ML estimates (not simulated directly):

Compound, Space group, Case, Functional, Remark, Result
A15 tungsten, -, dilute solid solution of vanadium, ML-r²SCAN, -, solution enthalpy referenced to the pure solute element -0.16 eV
n-decane (C₁₀H₂₂), -, (110) surface, ML-r²SCAN+rVV10, -, ionization potential (IP) 5.98 eV
ScIn(PO₄)₂, C2/m, (112) surface, ML-r²SCAN, -, ionization potential (IP) 7.84 eV
"RbTbSe₂(101̄4) deposited on K₃P(0001), fit 2", -, -, ML-r²SCAN+rVV10, this method failed a lab check, work of interfacial separation 0.39 J/m2
Ga₂AsSb(001) with a NbSn₂ overlayer, -, -, ML-r²SCAN with HSE06 band edges, this method failed a lab check, φ_Bn 0.21 eV
La₃NSe₂, Immm, -, ML-r²SCAN, -, intraband plasma frequency 3.62 eV
MgAs2O6, C2, -, ML-r²SCAN+U and HSE06, -, high-frequency relative permittivity 2.78
Ru(0001) on Si2N2O(010) (sinoite structure), -, -, ML-r²SCAN+rVV10 with HSE06 band edges, -, φ_Bn 4.25 eV
AgAl, P2₁/m, "neutral V(Al), Al-rich", ML-r²SCAN, -, formation energy 0.54 eV
BaP10, Cmc21, Al on P's site, ML-HSE06, further charges may be stable, acceptor level (-/0) above E_v 1.21 eV
La₃AgIn₂, P4/mmm, -, ML-r²SCAN, -, formation energy per atom -0.50 eV/atom
"AlAs₁₋ₓPₓ (x = 0.75)/Al₀.₆₈₇₅Ga₀.₃₁₂₅As₀.₈₇₅P₀.₁₂₅, coherently strained to (001)-oriented GaP", -, -, ML-HSE06 + SOC, this method failed a lab check, valence band discontinuity ΔE_v (positive if higher in AlAs₀.₂₅P₀.₇₅) -0.62 eV
K₂AuH₃, C2/c, "neutral V(H), H-rich", ML-r²SCAN, -, formation energy 0.78 eV
Ag2ZrS3, C2/m, -, ML-r²SCAN+rVV10, -, formation energy per atom -0.92 eV/atom
BaPt₂Ge, Pnma, -, ML-r²SCAN, -, intraband plasma frequency 2.91 eV
CaYAu₂, Amm2, -, ML-r²SCAN, -, bulk modulus B 70 GPa
non-crystalline Na₂₈.₆Si₁₉O₅₂.₄, -, -, ML-r²SCAN+rVV10, a learned potential made the glass, volumetric mass density 2.52 g/cm3
"β-(AlₓGa₁₋ₓ)₂O₃ (x = 0.625)/β-Al₂O₃, coherently strained to (001)-oriented β-Ga₂O₃", -, -, an ML model of a dielectric-dependent hybrid + SOC, this method failed a lab check, valence band discontinuity ΔE_v (positive if higher in β-Al₁.₂₅Ga₀.₇₅O₃) 0.13 eV
"BeZr/HfSiO₄ gate stack, with 4.5 O/nm² at the interface", -, -, ML-r²SCAN, a learned potential made the glass; this method failed a lab check, effective work function 3.89 eV
GeMo2O8, P2/c, "neutral O vacancy, O-rich", ML-r²SCAN, -, formation energy 2.98 eV
CoSnSi2, P-1, -, ML-r²SCAN, -, G 53 GPa
Mn6Cd2Hg3GeI24, P2221, -, ML-r²SCAN+rVV10, -, m_h 2.42 m₀
Ba₂₄VSi₇O₄₀, I4̄m2, -, ML-r²SCAN, -, CBM effective mass 4.9 m₀
ScAs₃S₆, P1, (102̄) surface, ML-RPBE, -, ΔE_H (RPBE) 0.46 eV
NaCuS, P6₃/mmc, -, ML-r²SCAN, -, ion-clamped dielectric constant (r²SCAN) 6.35
Sn₃Sc₂S₆, C2/m, -, ML-HSE06, -, estimated energy band gap 1.06 eV
Ba3Sr13, Amm2, (302) surface, ML-r²SCAN, -, surface formation energy 0.34 J/m2
Tl₃Cu/SiO₂ gate stack, -, -, ML-r²SCAN, a learned potential made the glass; this method failed a lab check, effective work function 3.71 eV
"ZnSe/Cd₀.₁₂₅Mg₀.₈₇₅S₀.₉₃₇₅Se₀.₀₆₂₅, coherently strained to (001)-oriented GaAs", -, -, ML-HSE06 + SOC, this method failed a lab check, conduction band discontinuity ΔE_c (positive if higher in Cd₀.₁₂₅Mg₀.₈₇₅S₀.₉₃₇₅Se₀.₀₆₂₅) 0.31 eV
MgLa₂S₄, Fd3̄m, Liᵢ, "an ML model of the study of a defect (r²SCAN+rVV10, against HSE06's band edges)", further charges may be stable, "E_form (mid-gap Fermi level, growth conditions favoring the defect) -0.91 eV"
Sc₈Rh, I4/mmm, -, ML-r²SCAN, -, intraband plasma frequency 2.04 eV
Mg2Mn5VAs4O20, P2/c, -, ML-HSE06, -, estimated energy band gap 2.45 eV